Estimates for ideal, clean interfaces

Within ML-predicted r2SCAN+rVV10, kagome CoSn (10-10) grown on CsCl-type TbZn (100) is found to have a work of separation of 3.31 J/m². orthorhombic K<sub>2</sub>S<sub>3</sub> (010) grown on cubic KBr (100) was studied in ML-predicted r2SCAN+rVV10, where its work of separation equals 0.3 J/m². F-43m GaP(100) on Pca21 Bi2MoO6(100) was studied in ML-predicted r2SCAN+rVV10, where its work of separation equals 0.98 J/m². Within ML-predicted r2SCAN+rVV10, Pnma SrZnO2(001) on F-43m GaAs(100) is found to have a work of separation of 1.26 J/m².